Rough figures, taken from calculations and perturbed at random.

This section concerns Tc3Mo on amorphous Al2O3 (remark: a learned potential made the glass), whose unrelaxed work of separation in approximate r2SCAN is about 2.2 J/m².
According to approximate r2SCAN+rVV10, the unrelaxed work of separation for 1L ZrS2 in contact with Pt(111) equals 0.99 J/m².
With the approximate r2SCAN+rVV10 functional, the unrelaxed work of separation for monolayer ZrSe2 on TaC(100) works out to about 0.85 J/m².
Within approximate r2SCAN+rVV10, the unrelaxed work of separation for monolayer WSSe (Se side down) on Ir(111) comes to about 0.9 J/m².
